{"compound": "AgPb2Zn2GaW2O12", "space_group": "No. 6", "method": "ML-HSE06, on the structure from r²SCAN+U", "electronic contribution to the dielectric constant": 4.82}